Machine-learning estimates for real and hypothetical materials:

Task: estimate the ML-r2SCAN result for the (201) surface of Ca2Eu2MgC3P2 (Pnma) (from the bulk band edges).
Answer: ionization energy 2.64 eV